Estimated by a model fitted to DFT

With ML-predicted HSE06, we obtain for an In atom occupying an Al lattice site adjacent to a P atom occupying an Al lattice site (InAl–PAl) in zinc-blende AlAs (space group No. 216) an association energy (neutral defects, isolated defects minus complex) of 0.19 eV.

Calculations on Ga on Ca's site next to interstitial Cu in CaF2 (space group Fm-3m) with ML-estimated HSE06 (remark: shallow levels aren't counted) yield a (+2/+3) thermodynamic transition level below the conduction band edge of 6.64 eV.

With ML-HSE06, we obtain for Mn on C's site next to Re on C's site in C (space group Fd-3m) (remark: shallow levels aren't counted) a (+2/+3) thermodynamic transition level above the valence band edge of 0.83 eV.

Calculations on a Nb atom occupying a Hf lattice site adjacent to a Nb atom occupying a Hf lattice site (NbHf–NbHf) in polar orthorhombic HfO2 (space group No. 29) with ML-estimated HSE06 yield an association energy (Nb_Hf (q = -1) + Nb_Hf (q = -1) ⇌ (Nb_Hf–Nb_Hf) (q = -2), isolated defects minus complex) of 0.05 eV.